compound  space group  system  theory  remark  result
Cs$_{3}$W$_{2}$N$_{5}$  P$\bar{3}$m1, No. 164  N$_\text{i}$ defect, in the growth that favours it most  ML-r2SCAN+rVV10 with HSE06 band edges  further charges may be stable  defect formation enthalpy with the Fermi energy at midgap 2.48 eV
TiVAl$_{2}$  F$\bar{4}$3m, No. 216  -  ML-r2SCAN  -  predicted VBM–CBM gap 0.00 eV